Estimated by a model fitted to DFT

| Crystal | Space group | System | Theory | Result |
|---|---|---|---|---|
| wurtzite GaN | - | extra, interstitial cobalt atom beside a Cd_Ga substitution | ML-predicted HSE06 | reaction energy gain for Cd_Ga(-1) + Co_i(+2) → Cd_Ga–Co_i(+1) 1.3 eV |
| wurtzite BeO | P63mc | interstitial Co as a nearest neighbour of an extra Be atom between lattice sites | estimated HSE06 | energy gain upon Be_i(0) + Co_i(0) → Be_i–Co_i(0) 1.71 eV |